Surrogate-model predictions

ML-estimated r2SCAN+rVV10 gives a film of cubic RuAl(100) on hexagonal LaGa2(0001) a work of separation of 4.9 J/m².
ML-estimated r2SCAN+rVV10 gives the TiN(001)–V2C(111) interface (remark: this method has passed no lab check, and failed one on pairs that react) a work of separation of 3 J/m².
ML-estimated r2SCAN+rVV10 predicts that a film of orthorhombic perovskite SrRuO3(010) on CsCl-type ThTe(110) has a work of separation of 4.5 J/m².
ML-estimated r2SCAN+rVV10 predicts that a film of pyrochlore La2Zr2O7(110) on rhombohedral RbSmO2(10-14) has a work of separation of 0.8 J/m².
ML-estimated r2SCAN+rVV10 predicts that I4/mcm V5Si3(100) on P42/mnm Ti2N(111) has a work of separation of 4.2 J/m².
ML-estimated r2SCAN+rVV10 predicts that a film of bcc K(100) on cubic HfRu(100) has a work of separation of 1.2 J/m².
ML-estimated r2SCAN+rVV10 predicts that a film of skutterudite IrAs3(100) on tetragonal PbF4(001) has a work of separation of 1.9 J/m².
ML-estimated r2SCAN+rVV10 gives a film of orthorhombic Sr2Nb2O7(010) on cubic PbTiO3(100) a work of separation of 1.3 J/m².
ML-estimated r2SCAN+rVV10 predicts that La(001) on CaCO3(10−14) (calcite structure) (remark: this method failed a lab check: a work of adhesion's change between two substrates) has a work of separation of 0.6 J/m².
ML-estimated r2SCAN+rVV10 predicts that I4/mcm Fe2B(101) on P21/m MoTe2(001) has a work of separation of 1.2 J/m².
ML-estimated r2SCAN+rVV10 predicts that I-42d CaGeN2(100) on Fd-3m C(111) has a work of separation of 4.1 J/m².
ML-estimated r2SCAN+rVV10 gives a film of orthorhombic Ti6Ge5(011) on tetragonal Ta2B(101) a work of separation of 4.2 J/m².
ML-estimated r2SCAN+rVV10 gives a film of cubic TmAu(111) on cubic HfRu(100) a work of separation of 3.5 J/m².
ML-estimated r2SCAN+rVV10 gives a film of L21 Co2MnGe(111) on rutile RuO2(101) a work of separation of 3.2 J/m².
ML-estimated r2SCAN+rVV10 predicts that a film of cubic LaSe(100) on chalcopyrite-type CuPN2(101) (remark: this method failed a lab check: work of separation) has a work of separation of 2.9 J/m².
ML-estimated r2SCAN+rVV10 gives a film of tetragonal FePt(101) on trigonal Ag2F(10-10) a work of separation of 1.8 J/m².
ML-estimated r2SCAN+rVV10 gives F-43m NiMnSb(100) on I41/amd ZrSiO4(110) (remark: this method failed a lab check: work of separation) a work of separation of 1.1 J/m².
ML-estimated r2SCAN+rVV10 predicts that a film of cubic YP(100) on hexagonal BaAg5(10-10) has a work of separation of 1.1 J/m².
ML-estimated r2SCAN+rVV10 gives I41/amd ScPO4(100) on P63/mmc Al5C3N(0001) a work of separation of 0.9 J/m².
ML-estimated r2SCAN+rVV10 predicts that a film of half-Heusler TmNiSb(100) on tetragonal InGaAs2(100) [zincblende (110)] has a work of separation of 1.5 J/m².
ML-estimated r2SCAN+rVV10 predicts that Im-3m Cs(110) on P63/mmc Dy(0001) has a work of separation of 0.5 J/m².
ML-estimated r2SCAN+rVV10 predicts that a film of tetragonal HfSiS(001) on tetragonal Mo5Si3(110) has a work of separation of 1.5 J/m².
ML-estimated r2SCAN+rVV10 predicts that a film of hexagonal Nb3S4(10-10) on orthorhombic Ca3SiO(001) (remark: this method failed a lab check: work of separation) has a work of separation of 1.4 J/m².
ML-estimated r2SCAN+rVV10 gives a film of trigonal PtSe2(0001) on orthorhombic SrV2O6(001) (remark: this method failed a lab check: work of separation) a work of separation of 0.3 J/m².
ML-estimated r2SCAN+rVV10 gives a film of cubic Ir(100) on hexagonal CaAgP(10-10) (remark: this method failed a lab check: work of separation) a work of separation of 3.6 J/m².
ML-estimated r2SCAN+rVV10 gives a film of cubic InP(110) on rhombohedral NaInSe2(11-20) a work of separation of 1 J/m².
ML-estimated r2SCAN+rVV10 predicts that a film of cubic LuS(100) on fcc Pb(100) has a work of separation of 0.9 J/m².
ML-estimated r2SCAN+rVV10 predicts that the Al(111)–BaO-ended BaSnO3(001) interface (remark: this method failed a lab check: a work of adhesion's change between two substrates) has a work of separation of 1.1 J/m².
ML-estimated r2SCAN+rVV10 predicts that a film of kesterite Cu2ZnSnS4(100) on orthorhombic MoO3(100) has a work of separation of 0.3 J/m².
ML-estimated r2SCAN+rVV10 gives a film of trigonal TiTe2(0001) on trigonal Pd3P2S8(0001) (remark: this method failed a lab check: work of separation) a work of separation of 0.1 J/m².
ML-estimated r2SCAN+rVV10 gives Fm-3m Au(100) on P4/nmm BaHI(001) (remark: this method failed a lab check: work of separation) a work of separation of 0.5 J/m².
ML-estimated r2SCAN+rVV10 predicts that P213 PdGa(100) on Pm-3m NiAl(110) has a work of separation of 2.6 J/m².